ML-r2SCAN+U gives Ba$_5$V$_2$O$_{12}$ (C2) a mean electron mass of 11 m_e. ML-r2SCAN+rVV10 with HSE06 band edges predicts that Ir(111) on a B$_2$O$_3$(01$\bar{1}$1) substrate has an electron barrier of 4.0 eV. ML-HSE06 predicts that Ba$_3$Al$_2$O$_5$Te (P2$_1$3) has an estimated band gap of 3.4 eV. ML-r2SCAN predicts that Ba$_4$Mg$_2$Mn$_3$Sn$_6$S$_{18}$ (C2/m) has an estimated band gap of 0.4 eV. ML-r2SCAN+rVV10 predicts that a (001)-oriented surface of Y$_3$O$_3$TeCl (P4/nmm) (from the bulk band edges) has an ionization energy of 5.5 eV. ML-r2SCAN predicts that Zn$_7$CoGe$_4$N$_8$ (Pm) has a plasma energy in r2SCAN of 1.3 eV. ML-HSE06 + spin-orbit coupling gives In$_{0.375}$Al$_{0.375}$Ga$_{0.25}$P/AlAsP (43.75% P) (substrate: Al$_{0.6875}$Ga$_{0.3125}$As(001)) (remark: this method failed a lab check) a hole barrier from the first layer into the second of 0.0 eV. ML-r2SCAN+D4 gives a (10$\bar{1}$1)-oriented surface of Sc$_2$GeBr$_2$ (R$\bar{3}$m) a surface energy of 0.4 J/m2.